Predictions of a model fitted to DFT for possibly hypothetical materials (not simulated directly)

Compound; Space group; System; Theory; Remark; Result
Zn2Ge2AsP3; C2, monoclinic; interstitial hydrogen (H_i); an ML model of the study of a defect (r2SCAN, against HSE06's band edges); further charges may be stable; E_form (mid-gap Fermi level, growth conditions favoring the defect) 1.81 eV
Sr6ZrO8; Fm-3m, cubic; samarium atom occupying a strontium lattice site (Sm_Sr), at the chemical potential limit most favorable to the defect; ML-r2SCAN with HSE06 band edges; further charges may be stable; formation energy with the Fermi level at midgap -1.40 eV
Mg2ZnTe3; Cc, monoclinic; antimony atom occupying a tellurium lattice site (Sb_Te), at the chemical potential limit most favorable to the defect; ML-r2SCAN+rVV10 with HSE06 band edges; further charges may be stable; formation energy with the Fermi level at midgap 0.75 eV
KLi3SiO4; I4/m; interstitial H; an ML model of the study of a defect (r2SCAN, against HSE06's band edges); further charges may be stable; E_form (mid-gap Fermi level, growth conditions favoring the defect) 1.72 eV
SiO2; I-42d; Sb on O's site, in the growth that favours it most; ML-r2SCAN with HSE06 band edges; further charges may be stable; formation energy with the Fermi level at midgap 3.82 eV
Ba3Ta6Ge4O26; P-62m; Ba vacancy, in the growth that favours it most; ML-r2SCAN with HSE06 band edges; further charges may be stable; formation energy with the Fermi level at midgap 1.73 eV
BaP3; C2/m; B on P's site, in the growth that favours it most; ML-r2SCAN with HSE06 band edges; further charges may be stable; formation energy with the Fermi level at midgap 1.88 eV
Ga3ScO6; P-1, triclinic; oxygen vacancy (V_O), at the chemical potential limit most favorable to the defect; ML-r2SCAN with HSE06 band edges; further charges may be stable; formation energy with the Fermi level at midgap 0.40 eV
GeIrSe; P21, monoclinic; interstitial hydrogen (H_i), at the chemical potential limit most favorable to the defect; ML-r2SCAN with HSE06 band edges; further charges may be stable; formation energy with the Fermi level at midgap 1.21 eV
Ca2Ge; Pnma, orthorhombic; aluminum atom occupying a germanium lattice site (Al_Ge), at the chemical potential limit most favorable to the defect; ML-r2SCAN with HSE06 band edges; further charges may be stable; formation energy with the Fermi level at midgap 0.35 eV
CaY2Al4S10; Pmma; S vacancy, in the growth that favours it most; ML-r2SCAN+rVV10 with HSE06 band edges; further charges may be stable; formation energy with the Fermi level at midgap 0.55 eV
In7GeIrO8; F-43m, cubic; chlorine atom occupying an oxygen lattice site (Cl_O), at the chemical potential limit most favorable to the defect; ML-r2SCAN with HSE06 band edges; further charges may be stable; formation energy with the Fermi level at midgap 0.40 eV
Yb(OH)2Cl; Pnma, orthorhombic; hydrogen vacancy (V_H), at the chemical potential limit most favorable to the defect; ML-r2SCAN with HSE06 band edges; further charges may be stable; formation energy with the Fermi level at midgap 1.09 eV
ZnC4O4·2H2O; C2/c, monoclinic; antisite hydrogen on the zinc sublattice (H_Zn), at the chemical potential limit most favorable to the defect; ML-r2SCAN with HSE06 band edges; further charges may be stable; formation energy with the Fermi level at midgap 1.34 eV
Al2GeTe; I-42d, tetragonal; magnesium atom occupying an aluminum lattice site (Mg_Al); an ML model of the study of a defect (r2SCAN+rVV10, against HSE06's band edges); further charges may be stable; E_form (mid-gap Fermi level, growth conditions favoring the defect) 1.05 eV
Cr3Mo2O12; Pbcn, orthorhombic; chromium self-interstitial (Cr_i), at the chemical potential limit most favorable to the defect; ML-r2SCAN with HSE06 band edges; further charges may be stable; formation energy with the Fermi level at midgap 1.23 eV